Surrogate-model predictions

| Formula | Symmetry | Case | Method | Result |
|---|---|---|---|---|
| cubic Y2O3 | Ia-3 | Ba substituting for Y next to the Ni_i defect | ML-predicted HSE06 | binding energy (positive if they attract) (Ba_Y(0) + Ni_i(+2) → Ba_Y–Ni_i(+2)) 0.86 eV |
| β-Ga2O3 | - | F_O substitutional defect with substitutional W on the Ga site as its nearest neighbour | ML-estimated HSE06 | binding energy (positive if they attract) (F_O(+1) + W_Ga(+1) → F_O–W_Ga(+2)) -0.49 eV |
| wurtzite GaN | P63mc | first-neighbour pair formed by an interstitial Be atom and an interstitial Be atom | ML-HSE06 | binding energy (positive if they attract) (Be_i(+2) + Be_i(+2) + 3 e⁻ → Be_i–Be_i(+1)) -0.05 eV |
| ZB GaAs | - | nearest-neighbour pair of the Na interstitial and one P atom in place of a host Ga atom | ML-estimated HSE06 | energy gain upon P_Ga(0) + Na_i(+1) → P_Ga–Na_i(+1) 0.38 eV |
| zinc-blende ZnTe | - | O occupying one Te site in the first coordination shell of an extra F atom between lattice sites | estimated HSE06 | binding energy (positive if they attract) (Fermi level at the valence band's top) 0.53 eV |
| monoclinic ZrO2 | - | C on the O sublattice adjacent to the W_Zr substitutional defect | ML-estimated HSE06 | binding energy (attraction positive) for C_O(+4) + W_Zr(+2) → C_O–W_Zr(+6) -0.52 eV |
| zinc-blende GaP | - | nearest-neighbor pair of substitutional Si on the P sublattice and Sb substituting for Ga | ML-predicted HSE06 | pair binding energy at total charge +1 1.16 eV |
| sinoite (Si2N2O) | - | silver in place of one silicon atom next to a F_N substitution | ML-estimated HSE06 | binding energy for all-neutral constituents 6.08 eV |
| alpha-Al2O3 | - | B-on-Al substitution with substitutional Al on the O site as its nearest neighbour | ML-HSE06 | charge-conserving binding energy for Al_O(-1) + B_Al(0) → Al_O–B_Al(-1) 2.18 eV |
| baddeleyite-type HfO2 | - | F at an interstitial site paired with an extra N atom between lattice sites at nearest-neighbour distance | estimated HSE06 | binding energy of the pair in charge state +1 1.26 eV |
| anatase (TiO2) | - | extra Cu atom between lattice sites as a nearest neighbour of one H atom in an interstitial position | ML-HSE06 | binding energy (positive if they attract) (Cu_i(+1) + H_i(+1) → Cu_i–H_i(+2)) 0.04 eV |
| 4H-SiC | P63mc | As substituting for Si next to substitutional Bi on the Si sublattice | surrogate HSE06 | binding energy when E_F lies at the conduction band's bottom 0.42 eV |
| wurtzite AlN | P63mc | nearest-neighbor pair of iron substituting for aluminum and calcium at an aluminum site | ML-predicted HSE06 | binding energy for E_F pinned at mid-gap 0.16 eV |
| wurtzite BeO | - | B_Be substitutional defect and the Li_i defect on neighbouring sites | ML-predicted HSE06 | reaction energy gain for B_Be(-3) + Li_i(-1) → B_Be–Li_i(-4) 2.56 eV |
| β-Si3N4 | - | Sn-on-Si substitution paired with Sn occupying one Si site at nearest-neighbour distance | ML-estimated HSE06 | complex binding energy for total charge 0 -0.18 eV |
| diamond cubic Si | Fd-3m | single Si interstitial and an extra Cu atom between lattice sites side by side | ML-estimated HSE06 | defect-pair binding energy for Cu_i(+1) + Si_i(0) → Cu_i–Si_i(+1) 0.86 eV |